Crystal; Space group; Method; Result
Li12RhZn6 intermetallic; #148; ML-r²SCAN+rVV10; resistivity scaling figure of merit ρλ for the best axis 14.4 ×10⁻¹⁶ Ω m²
ScHgTeO2; #166; ML-r²SCAN+rVV10; imaginary part of the interband dielectric function at 1 eV 1.90